Machine-learning estimates, not calculations

4H-SiC [P63mc], bismuth substituting for carbon complexed with a missing carbon atom by surrogate HSE06 (remark: shallow levels aren't counted) -> transition level above valence band (+2/+1) 1.01 eV
beta-Si3N4, sodium interstitial complexed with an oxygen interstitial by estimated HSE06 (remark: shallow levels aren't counted) -> transition level above valence band (+1/-1) 1.73 eV
GaP, chlorine substituting for phosphorus complexed with molybdenum substituting for gallium by surrogate HSE06 (remark: shallow levels aren't counted) -> transition level above valence band (0/-1) 1.92 eV
GaN, magnesium substituting for gallium complexed with a missing gallium atom by surrogate HSE06 (remark: shallow levels aren't counted) -> transition level above valence band (+1/0) 0.59 eV
C-type Y2O3, indium substituting for yttrium complexed with magnesium substituting for yttrium by surrogate HSE06 (remark: shallow levels aren't counted) -> transition level above valence band (0/-1) 1.04 eV
h-BN [P63/mmc], interstitial C next to interstitial Co by surrogate HSE06 (remark: shallow levels aren't counted) -> transition level above valence band (+2/+1) 0.35 eV
α-Al2O3 [R-3c], aluminum-on-oxygen antisite complexed with beryllium substituting for aluminum by ML-HSE06 (remark: shallow levels aren't counted) -> transition level above valence band (+4/+2) 2.89 eV
cubic Sc2O3 [Ia-3], C on O's site next to C on O's site by ML-estimated HSE06 (remark: shallow levels aren't counted) -> transition level above valence band (0/-1) 4.45 eV
HfO2 [Pca21], N on O's site next to interstitial Cr by ML-HSE06 (remark: shallow levels aren't counted) -> transition level above valence band (0/-1) 4.13 eV
orthorhombic Si2N2O [Cmc21], tantalum substituting for silicon complexed with zinc substituting for silicon by ML-predicted HSE06 (remark: shallow levels aren't counted) -> transition level above valence band (+1/0) 0.5 eV
monoclinic Ga2O3, tin substituting for gallium complexed with a chromium interstitial by estimated HSE06 (remark: shallow levels aren't counted) -> transition level above valence band (+4/+3) 1.02 eV
AlN, indium substituting for aluminum complexed with an oxygen interstitial by ML-HSE06 (remark: shallow levels aren't counted) -> transition level above valence band (+1/0) 0.48 eV
c-In2O3, lithium substituting for indium complexed with sulfur substituting for oxygen by surrogate HSE06 (remark: shallow levels aren't counted) -> transition level above valence band (+5/+4) 0.81 eV
2H-WS2 [P63/mmc], interstitial F next to interstitial N by ML-estimated HSE06 (remark: shallow levels aren't counted) -> transition level above valence band (-1/-2) 1.36 eV
rutile TiO2, germanium substituting for titanium complexed with lutetium substituting for titanium by ML-estimated HSE06 (remark: shallow levels aren't counted) -> transition level above valence band (+1/0) 0.38 eV
Si, zinc on a lattice site complexed with a potassium interstitial by estimated HSE06 (remark: shallow levels aren't counted) -> transition level above valence band (+1/0) 0.04 eV